Surrogate-model predictions

| Compound | Theory | Remark | Result |
|---|---|---|---|
| film of PdSi(101) on ZrIr3(100) | ML-predicted r2SCAN+rVV10 | - | separation work 4.4 J/m^2 |
| Sr(111)/Sn-terminated Ti2SnC(0001) stack | ML-predicted r2SCAN+rVV10 | this method has passed no lab check, and failed one on pairs that react | ideal work of separation (W_sep) 2 J/m^2 |
| CoAl(110) on Sr2TiO4(001) (K2NiF4 structure) | ML-predicted r2SCAN+rVV10 | this method failed a lab check: a work of adhesion's change between two substrates | ideal work of separation (W_sep) 0.9 J/m^2 |
| Fm-3m Au(111) on C2/m In2Ge2O7(110) | ML-predicted r2SCAN+rVV10 | this method failed a lab check: work of separation | separation work 0.9 J/m^2 |
| Fm-3m Pd(100) on P-6m2 LiPd(0001) | ML-predicted r2SCAN+rVV10 | - | separation work 3.4 J/m^2 |
| film of Mn5Ge3(10-10) on Nb3Au(110) | ML-predicted r2SCAN+rVV10 | - | separation work 3.8 J/m^2 |
| Fd-3m NdMg2(100) on P4/nmm SrHBr(001) | ML-predicted r2SCAN+rVV10 | this method failed a lab check: work of separation | separation work 0.4 J/m^2 |
| Cmcm TiSi2(001) on Pm-3m Ni3Ge(100) | ML-predicted r2SCAN+rVV10 | - | separation work 5 J/m^2 |
| film of CuAu3(111) on AlAs(110) | ML-predicted r2SCAN+rVV10 | this method failed a lab check: work of separation | separation work 1.5 J/m^2 |
| film of ZrTe(10-10) on BiGaO3(001) | ML-predicted r2SCAN+rVV10 | this method failed a lab check: work of separation | separation work 0.3 J/m^2 |
| film of Hf5Ge3(10-10) on AgI(110) | ML-predicted r2SCAN+rVV10 | this method failed a lab check: work of separation | separation work 1.8 J/m^2 |
| film of Sb2Te(0001) on RbAgO(110) | ML-predicted r2SCAN+rVV10 | this method failed a lab check: work of separation | separation work 0.3 J/m^2 |
| film of BaS(100) on YPtSb(110) | ML-predicted r2SCAN+rVV10 | - | separation work 0.9 J/m^2 |
| film of PdSe2(001) on RuSe2(100) | ML-predicted r2SCAN+rVV10 | - | separation work 0.9 J/m^2 |
| film of FePt(101) on hexagonal GaN(10-10) | ML-predicted r2SCAN+rVV10 | this method failed a lab check: work of separation | separation work 1.9 J/m^2 |
| film of Y2C(0001) on MgPSe3(0001) | ML-predicted r2SCAN+rVV10 | this method failed a lab check: work of separation | separation work 2.4 J/m^2 |
| film of TaB2(10-12) on HfB2(10-11) | ML-predicted r2SCAN+rVV10 | - | separation work 3.3 J/m^2 |
| Al3Sc(111)/SnO2(100) stack | ML-predicted r2SCAN+rVV10 | this method failed a lab check: a work of adhesion's change between two substrates | ideal work of separation (W_sep) 3.7 J/m^2 |
| Fm-3m Pb(111) on Pnma SrRuO3(010) | ML-predicted r2SCAN+rVV10 | - | separation work 1.6 J/m^2 |
| R-3m CuInO2(01-12) on P63mc GaN(10-10) | ML-predicted r2SCAN+rVV10 | - | separation work 1.4 J/m^2 |
| film of LaRu2(110) on HfMo2(110) | ML-predicted r2SCAN+rVV10 | - | separation work 5.5 J/m^2 |
| film of NiTe2(0001) on ThOS(001) | ML-predicted r2SCAN+rVV10 | this method failed a lab check: work of separation | separation work 0.4 J/m^2 |
| Fm-3m Co(111) on P63/mmc La(0001) | ML-predicted r2SCAN+rVV10 | - | separation work 3.3 J/m^2 |
| film of HfIr3(100) on SnO2(100) | ML-predicted r2SCAN+rVV10 | this method failed a lab check: work of separation | separation work 3.2 J/m^2 |
| film of BaMoO3(100) on AgLaOS(001) | ML-predicted r2SCAN+rVV10 | this method failed a lab check: work of separation | separation work 1.3 J/m^2 |
| film of cubic TaN(100) on Ti3InN(100) | ML-predicted r2SCAN+rVV10 | - | separation work 3.3 J/m^2 |
| film of La2Si2O7(001) on AlO2H(100) | ML-predicted r2SCAN+rVV10 | - | separation work 1 J/m^2 |
| Pm-3m ScRh3(100) on Pnma CaZrO3(010) | ML-predicted r2SCAN+rVV10 | this method failed a lab check: work of separation | separation work 2.3 J/m^2 |
| Be(0001)/corundum-type Ga2O3(0001) stack | ML-predicted r2SCAN+rVV10 | this method failed a lab check: a work of adhesion's change between two substrates | ideal work of separation (W_sep) 1.6 J/m^2 |
| film of YPd3(111) on ZnSe(110) | ML-predicted r2SCAN+rVV10 | this method failed a lab check: work of separation | separation work 1.4 J/m^2 |
| film of Nb5B6(010) on Ti5Al2C3(0001) | ML-predicted r2SCAN+rVV10 | - | separation work 4.1 J/m^2 |
| film of Pt(110) on Sr3SiO(010) | ML-predicted r2SCAN+rVV10 | this method failed a lab check: work of separation | separation work 2.6 J/m^2 |